Estimated by a model fitted to DFT

P63/mmc NbSe2(0001) on Pnma SrY2O4(100) | ML-r²SCAN+rVV10 (remark: this method failed a lab check: work of separation) | interface separation energy: 0.6 J m⁻²
cubic YIr$_2$(111)/fcc Cu(111) interface | ML-r²SCAN+rVV10 | interface separation energy: 3.1 J m⁻²
monoclinic Nb$_2$Se(100)/hexagonal MnSb(10$\bar{1}$0) interface | ML-r²SCAN+rVV10 | interface separation energy: 1.4 J m⁻²
Fm-3m Au(100) on Fd-3m ZrW2(110) | ML-r²SCAN+rVV10 | interface separation energy: 4.3 J m⁻²
bcc Mo(111)/tetragonal Ir$_3$Si(001) interface | ML-r²SCAN+rVV10 | interface separation energy: 5.2 J m⁻²
hexagonal Ti$_5$Si$_3$(10$\bar{1}$0)/γ′-Cu$_3$Al(100) interface | ML-r²SCAN+rVV10 | interface separation energy: 3.4 J m⁻²
bcc K(100)/cubic Cu$_3$Au(100) interface | ML-r²SCAN+rVV10 | interface separation energy: 1.2 J m⁻²
grossite CaAl$_4$O$_7$(100)/tetragonal BiOI(001) interface | ML-r²SCAN+rVV10 | interface separation energy: 0.3 J m⁻²
orthorhombic RuB$_2$(110)/rock-salt KI(110) interface | ML-r²SCAN+rVV10 (remark: this method failed a lab check: work of separation) | interface separation energy: 0.6 J m⁻²
Chevrel-phase Mo$_3$Te$_4$(10$\bar{1}$1)/tetragonal MnGa(001) interface | ML-r²SCAN+rVV10 | interface separation energy: 1.8 J m⁻²
Sc-terminated ScB$_2$(11$\bar{2}$1)–Ta(110) interface | ML-r²SCAN+rVV10 (remark: this method has passed no lab check, and failed one on pairs that react) | work of interfacial separation per unit area: 2.7 J m⁻²
cubic CoAl(110)/tetragonal AlInAs$_2$(100) [zincblende (110)] interface | ML-r²SCAN+rVV10 (remark: this method failed a lab check: work of separation) | interface separation energy: 2.1 J m⁻²
β-Mo$_2$N(001)/tetragonal K$_2$UO$_4$(001) interface | ML-r²SCAN+rVV10 (remark: this method failed a lab check: work of separation) | interface separation energy: 1 J m⁻²
cubic ZrRh$_3$(110)/tetragonal Ir$_3$Si(110) interface | ML-r²SCAN+rVV10 | interface separation energy: 4.8 J m⁻²
CsCl-type ThTe(110)/cubic Co$_2$MnSi(110) interface | ML-r²SCAN+rVV10 | interface separation energy: 2.8 J m⁻²
RuO$_2$(110)–Pt$_3$Sn(111) interface | ML-r²SCAN+rVV10 (remark: this method has passed no lab check, and failed one on pairs that react) | work of interfacial separation per unit area: 1.6 J m⁻²